Values estimated by a neural network for possibly hypothetical materials (not calculations)

Dy7H6CN10 (space group P21/c) by ML-r²SCAN+rVV10 → hole eff. mass 2.57 m0
orthorhombic TiSi(210) contact on hexagonal InGaO3(0001) by ML-r²SCAN+rVV10 with HSE06 band edges (remark: this method failed a lab check) → electron Schottky barrier -0.27 eV
amorphous B-Ba-O (cation ratio B:Ba = 73:27) by ML-r²SCAN+rVV10 (remark: a learned potential made the glass) → E 43.4 GPa
Ca3Sn2O7 (space group Cmc21) by ML-r²SCAN → shear elastic modulus 71 GPa